Estimated by a model fitted to DFT

Formula & Symmetry & Case & Method & Result \\
\hline
germanium & - & complex of a Sr_Ge substitution and Zn substituting for Ge & ML-HSE06 & pair binding energy at total charge -2 0.83 eV \\
alpha-Al2O3 & R-3c & missing Al atom paired with an extra, interstitial O atom & ML-predicted HSE06 & binding energy for v_Al(+1) + O_i(+1) → v_Al–O_i(+2) 2.2 eV \\
wurtzite AlN & P63mc & Mn on Al's site next to Sc on Al's site & estimated HSE06 & defect-pair binding energy for Mn_Al(-1) + Sc_Al(0) → Mn_Al–Sc_Al(-1) 0.07 eV \\
zinc-blende InP & F-43m & 1NN complex of Nb substituting for In with Nb occupying one In site & ML-predicted HSE06 & binding energy at E_F = the valence band's top -1.13 eV \\
hafnon, HfSiO4 & - & Ba replacing a Hf atom paired with Sb at a Si site & ML-HSE06 & defect-pair binding energy for Ba_Hf(-2) + Sb_Si(-1) → Ba_Hf–Sb_Si(-3) -0.16 eV \\
monoclinic HfO2 & - & Lu in place of one Hf atom next to a Mg atom occupying a Hf site & surrogate HSE06 & binding energy (positive if they attract) (Lu_Hf(0) + Mg_Hf(+1) → Lu_Hf–Mg_Hf(+1)) 0.76 eV \\
4H-SiC & - & substitutional Mn on the C sublattice paired with a Sc atom occupying a Si site & estimated HSE06 & energy released by the reaction Mn_C(+2) + Sc_Si(0) → Mn_C–Sc_Si(+2) 2.13 eV \\
quartz-type GeO2 & - & nearest-neighbor pair of an extra, interstitial H atom and Ti at a Ge site & ML-predicted HSE06 & association energy for Ti_Ge(0) + H_i(+1) → Ti_Ge–H_i(+1) 0.15 eV \\
alpha-quartz SiO2 & - & Ga_Si-H_i complex & surrogate HSE06 & charge-conserving binding energy for Ga_Si(0) + H_i(+1) → Ga_Si–H_i(+1) 0.66 eV \\
HfZrO4 & Pc & Ca on Zr's site next to P on Hf's site, an ordered alloy & ML-predicted HSE06 & fixed-charge binding energy (q = -1) 0.86 eV \\
bulk 2H-MoS2 & - & Li on Mo's site next to Se on S's site & ML-predicted HSE06 & neutral complex dissociation energy 0.33 eV \\
wurtzite GaN & P63mc & Al-on-Ga substitution as a nearest neighbour of the Ta-on-Ga substitution & ML-predicted HSE06 & defect-pair binding energy for Al_Ga(0) + Ta_Ga(0) → Al_Ga–Ta_Ga(0) 0.03 eV \\
wurtzite ZnO & - & interstitial lithium beside selenium in place of one oxygen atom & surrogate HSE06 & binding energy in the neutral charge state 0.16 eV \\
cubic diamond (C) & - & one Cl atom in an interstitial position as a nearest neighbour of Si substituting for C & ML-predicted HSE06 & equilibrium binding energy at mid-gap 0.32 eV \\
silicon & - & Au substituting for Si next to substitutional Au on the Si site & estimated HSE06 & binding energy of the pair in charge state 0 1.57 eV \\
cubic In2O3 & - & As_In-Mo_In complex & ML-HSE06 & fixed-charge binding energy (q = +4) -0.92 eV \\
monoclinic ZrO2 & - & first-neighbour pair formed by Ag substituting for Zr and a single Mo atom replacing Zr & ML-HSE06 & binding energy when E_F lies at the host's own trapped hole's level -0.03 eV \\
β-Ga2O3 & - & As_O-P_O pair & ML-estimated HSE06 & complex binding energy, As_O(+3) + P_O(+3) → As_O–P_O(+6) -0.69 eV \\
cubic GaP & - & complex of Be substituting for Ga and a missing Ga atom & ML-estimated HSE06 & complex binding energy for total charge -1 0.11 eV \\
bulk 2H-WSe2 & - & nearest-neighbor pair of a sodium interstitial and tantalum in place of one tungsten atom & ML-HSE06 & binding energy for E_F pinned at mid-gap 0.39 eV \\
zinc-blende BAs & - & Si substituting for As beside a Cd atom occupying a B site & ML-predicted HSE06 & pair binding energy at total charge -1 0.29 eV \\
zinc-blende SiGe & - & Cr at an interstitial site in the first coordination shell of B substituting for Ge, an ordered alloy & estimated HSE06 & binding energy (positive if they attract) (Fermi level at the conduction band's bottom) 0.24 eV \\
crystalline InGaZnO4, with Ga and Zn ordered in rows & - & complex of germanium on the zinc site and nitrogen at an oxygen site & surrogate HSE06 & fixed-charge binding energy for Ge_Zn(+2) + N_O(-1) → Ge_Zn–N_O(+1) 1.35 eV \\
sinoite (Si2N2O) & - & B on Si's site next to In on Si's site & ML-predicted HSE06 & binding energy with the Fermi level at the valence band's top 0.96 eV \\